Estimates for ideal, clean interfaces

1. Ru7B3(11-20)/RuO2(110) interface: ML-predicted r²SCAN+rVV10 ideal work of separation (W_sep) 2.85 J/m2
2. interface between Ta(110) and OsO2(110) (rutile structure): ML-predicted r²SCAN+rVV10 (remark: this method has passed no lab check, and failed one on pairs that react) separation work 4.57 J/m2